Neural-network predictions for real and hypothetical materials (not first-principles results):

an AlGaP (Al fraction 0.5)/AlGaP (Al fraction 0.3125) heterostructure, coherently strained to (001)-oriented Hg0.1875Zn0.8125S was studied in ML-HSE06 with spin–orbit coupling (remark: this method failed a lab check), where its band offset VBM(first layer) − VBM(second layer) equals -0.13 eV. Within ML-HSE06 with spin–orbit coupling, a ZnCdSe (Zn fraction 0.375)/GaAsP (P fraction 0.1875) heterostructure, coherently strained to (001)-oriented GaAs (remark: this method failed a lab check) is found to have a band offset VBM(first layer) − VBM(second layer) of -0.63 eV.